Surrogate-model predictions

- polar orthorhombic HfO2, Lu replacing a Hf atom paired with an extra, interstitial O atom: ML-estimated HSE06 binding energy of the +1 complex 0.72 eV